## non-crystalline In0.49Ga0.12Te0.1S0.29
ML-r2SCAN with HSE06's shift results
remark: a learned potential made the glass; this method failed a lab check
estimated Tauc gap: 0.50 eV

## MgAu on Si(001)
ML-r2SCAN with HSE06 band edges results
remark: this method failed a lab check
ΦBn: 0.50 eV

## H8 N2 O5 S2 [Pnma], Li-on-H substitution
ML-HSE06 results
remark: further charges may be stable
acceptor ionization energy (1-/0): 3.84 eV

## Ti2Ga contact to diamond (111)
ML-r2SCAN results
specific interfacial energy: 2.51 J m⁻²

## In3 O4 P1 [P6_3], C-on-In substitution, in the growth limit that most favours this defect
ML-r2SCAN with HSE06 band edges results
remark: further charges may be stable
defect formation enthalpy with the Fermi energy at midgap: 2.74 eV

## Cu1 Hg1 O2 [C2/m], Cu/Hg site exchange, charge: 0
ML-r2SCAN+U results
E_f (close antisite pair): 1.23 eV

## TmRhO3 [Pnma], (103) surface
ML-r2SCAN results
remark: 4f levels left out
valence band maximum below the vacuum level: 5.00 eV

## monolayer SnS on Re(0001)
ML-r2SCAN+rVV10 with HSE06 band edges results
remark: this method failed a lab check
ΦBn: 0.91 eV